Rough figures, taken from calculations and perturbed at random.

Estimated (2+/+) thermodynamic transition level above the valence band edge for a C–vacancy defect pair (C_O–V_O) in sapphire (Al2O3) (approximate r²SCAN): 2.2 eV.
In the case of substitutional Ge on the Si site at the GaP/Si(001) interface (2D concentration of 1.69×10¹⁴ atoms per cm²), the E_rel (substitutional, Si atomic layer 2, main interface site = 0) from approximate HSE is 0.1 eV.
For Se for Si in plane 1 (site 1, with 4 Si as neighbours) at a contact of amorphous Ti0.50Si0.50 on Si, sample 20, the segregation energy relative to the bulk expected from approximate HSE06 + SOC is about -1.2 eV.
In the case of the C-on-As substitutional defect at the interface of In0.25Ga0.75As on (001)-oriented GaAs (2D concentration of 0.78×10¹⁴ atoms per cm²), the interfacial segregation energy relative to bulk In0.25Ga0.75As from approximate r²SCAN is about 0.1 eV.
Density functional theory with approximate HSE puts the pair binding energy (neutral pair from neutral constituents, energy released on pairing) for a S–S defect pair (S_Si–S_Si) in c-Si at 2.54 eV.
Here the energy barrier for three-dimensional migration for vacancy-assisted diffusion of substitutional Ga on In sites in bixbyite In2O3 (Ia-3, No. 206, charge state -3) is given by approximate r²SCAN as about 2.0 eV.
When Au diffusing interstitially in α-quartz SiO2 (P3_221, No. 154, charge state +1) is treated with approximate r²SCAN, the upper-bound estimate of the three-dimensional migration energy barrier is about 1.2 eV.
Approximate r²SCAN predicts the (+/0) thermodynamic transition level above the valence band edge for As on Ga's site next to Sn on Ga's site in zinc-blende GaAs (F-43m) to be 1.3 eV.
Estimated maximum saddle-point energy of jumps in which the solute moves for Re migration by the vacancy mechanism in Co (P63/mmc, hcp, on Co's site, paired with a vacancy of Co) (approximate r²SCAN): about 0.90 eV.
We consider Sn incorporated on Ge or Si sites at the boundary between the Si0.75Ge0.25 layer and the underlying Si(110) (2D concentration of 0.6×10¹⁴ atoms per cm²) (remark: the alloy is an ordered stand-in), for which the approximate r²SCAN interfacial segregation energy relative to bulk Si0.75Ge0.25 is about -0.07 eV.
The approximate r²SCAN interfacial segregation energy relative to bulk In0.5Ga0.5P for the Te-on-P substitutional defect at the interface of In0.5Al0.5P on (001)-oriented In0.5Ga0.5P (2D concentration of 0.78×10¹⁴ atoms per cm²) is about 0.10 eV.
For a substitutional Fe impurity at the Ti site (Fe_Ti) in tetragonal SrTiO3 (remark: sensitive to the host's soft mode; the perfect host can distort, which the reference lacks), the metastable (0/-) thermodynamic transition level below the conduction band edge at the approximate HSE level of theory is about 2.4 eV.
